# Estimates from a network trained on simulations for known or invented materials (not first-principles results)

When the Sr0.5Pb0.5Hf0.75Ge0.25O3/Sr0.5Ca0.5Sn0.25Ti0.75O3 heterojunction, pseudomorphic on NdScO3(001) is calculated with an ML model of a dielectric-dependent hybrid+SOC (remark: this method failed a lab check), the conduction band lineup (Sr0.5Ca0.5Sn0.25Ti0.75O3 measured from Sr0.5Pb0.5Hf0.75Ge0.25O3) is -1.22 eV.
We ran ML-r2SCAN+rVV10 with HSE06 band edges on InSe monolayer supported on HfN (100) (remark: this method failed a lab check) and found that its n-type Schottky barrier is 0.43 eV.